Estimates from a network trained on simulations for known or invented materials (not simulated directly).

AuAs5 [I4/mcm] by ML-r2SCAN -> lowest plasmon 17 eV
Zr3Cu4Zn4 [P42/mcm] by ML-r2SCAN -> absorption of a small sphere in water (400 to 700 nm) 19 μm²/μm³
MgAgGa [P-6m2] by ML-r2SCAN -> density 6.2 g/cm³
VO(SeO4) [C2] by ML-r2SCAN+U -> lead of parallel spins over the best other order -3 meV per magnetic atom
SrCa2RhAu4 [R-3m] by ML-r2SCAN -> states at the Fermi level 0.48 per eV per atom
CsAuTa2S4 [P-3m1] by ML-r2SCAN -> absorption of a small sphere in water (400 to 700 nm) 12 μm²/μm³
Y4Cu3P8 [P-4m2] by ML-r2SCAN -> elastic constant (C13) 65 GPa
CaV2Ru3 [P4/mmm] by ML-r2SCAN -> reflectance (dip in reflectance) 59 %